Properties predicted by machine learning for real and hypothetical materials.

1. SrCd<sub>9</sub>In<sub>4</sub>Au<sub>4</sub> (space group Pm-3m, No. 221): ML-r2SCAN absorption cross section per unit volume of a small sphere in water from 700 to 1350 nm 2.56 μm²/μm³
2. TiNb<sub>3</sub>C<sub>2</sub>Te<sub>2</sub> (space group P3m1, No. 156): ML-r2SCAN absorption cross section per unit volume of a small sphere in water from 700 to 1350 nm 5.24 μm²/μm³
3. Co7Ge4 (space group Cm): ML-r2SCAN absorption cross section per unit volume of a small sphere in water from 700 to 1350 nm 4.67 μm²/μm³
4. Ni<sub>5</sub>Al (space group Cmmm, No. 65): ML-r2SCAN absorption cross section per unit volume of a small sphere in water from 700 to 1350 nm 3.62 μm²/μm³
5. Ti4NbB6 (space group Cmmm): ML-r2SCAN absorption cross section per unit volume of a small sphere in water from 700 to 1350 nm 5.45 μm²/μm³
6. Y<sub>12</sub>Co<sub>35</sub>AuB<sub>24</sub> (space group Cmmm, No. 65): ML-r2SCAN absorption cross section per unit volume of a small sphere in water from 700 to 1350 nm 4.59 μm²/μm³
7. CaLaCo<sub>2</sub>Al<sub>4</sub> (space group P2<sub>1</sub>/m, No. 11): ML-r2SCAN absorption cross section per unit volume of a small sphere in water from 700 to 1350 nm 6.25 μm²/μm³
8. Pd<sub>2</sub>TaW (space group Fm-3m, No. 225): ML-r2SCAN absorption cross section per unit volume of a small sphere in water from 700 to 1350 nm 3.98 μm²/μm³
9. Nb<sub>6</sub>Ga<sub>9</sub>Ni<sub>2</sub>Pt (space group P6<sub>3</sub>/mmc, No. 194): ML-r2SCAN absorption cross section per unit volume of a small sphere in water from 700 to 1350 nm 4.45 μm²/μm³
10. Ba4InGa3CuPd4 (space group I-4m2): ML-r2SCAN absorption cross section per unit volume of a small sphere in water from 700 to 1350 nm 6.16 μm²/μm³
11. La<sub>2</sub>RhB<sub>10</sub> (space group Pbam, No. 55): ML-r2SCAN absorption cross section per unit volume of a small sphere in water from 700 to 1350 nm 7.30 μm²/μm³
12. LaRh<sub>3</sub>Ga<sub>4</sub> (space group Pmma, No. 51): ML-r2SCAN absorption cross section per unit volume of a small sphere in water from 700 to 1350 nm 5.37 μm²/μm³
13. Tb2AgZn (space group P4/mmm): ML-r2SCAN+rVV10 absorption cross section per unit volume of a small sphere in water from 700 to 1350 nm 7.04 μm²/μm³
14. SrLa<sub>4</sub>Co<sub>2</sub>Ge<sub>3</sub>N<sub>3</sub> (space group P4bm, No. 100): ML-r2SCAN absorption cross section per unit volume of a small sphere in water from 700 to 1350 nm 6.45 μm²/μm³
15. MnPd<sub>12</sub>In<sub>3</sub> (space group P4/mmm, No. 123): ML-r2SCAN absorption cross section per unit volume of a small sphere in water from 700 to 1350 nm 4.99 μm²/μm³
16. Ni<sub>5</sub>GaBi (space group P4/mmm, No. 123): ML-r2SCAN absorption cross section per unit volume of a small sphere in water from 700 to 1350 nm 3.22 μm²/μm³
17. Hf<sub>6</sub>WPt<sub>5</sub> (space group Cmmm, No. 65): ML-r2SCAN absorption cross section per unit volume of a small sphere in water from 700 to 1350 nm 6.08 μm²/μm³
18. Zr3Co2IrZn3 (space group P-62m): ML-r2SCAN absorption cross section per unit volume of a small sphere in water from 700 to 1350 nm 5.43 μm²/μm³
19. Sr<sub>4</sub>Au<sub>2</sub>Zn<sub>3</sub> (space group C2/m, No. 12): ML-r2SCAN absorption cross section per unit volume of a small sphere in water from 700 to 1350 nm 5.63 μm²/μm³
20. La<sub>2</sub>VFeIr<sub>9</sub>C<sub>6</sub> (space group P6/mmm, No. 191): ML-r2SCAN absorption cross section per unit volume of a small sphere in water from 700 to 1350 nm 4.11 μm²/μm³
21. Ca<sub>4</sub>La<sub>6</sub>Al<sub>7</sub>Sn<sub>3</sub>Bi<sub>4</sub> (space group C2/m, No. 12): ML-r2SCAN absorption cross section per unit volume of a small sphere in water from 700 to 1350 nm 4.60 μm²/μm³
22. Ca<sub>4</sub>Ti<sub>9</sub>In<sub>9</sub>Rh<sub>8</sub> (space group R3m, No. 160): ML-r2SCAN absorption cross section per unit volume of a small sphere in water from 700 to 1350 nm 4.03 μm²/μm³
23. Mg8Rh2Bi3 (space group Cmmm): ML-r2SCAN absorption cross section per unit volume of a small sphere in water from 700 to 1350 nm 5.03 μm²/μm³
24. Co<sub>2</sub>PdS (space group P4/mmm, No. 123): ML-r2SCAN absorption cross section per unit volume of a small sphere in water from 700 to 1350 nm 4.18 μm²/μm³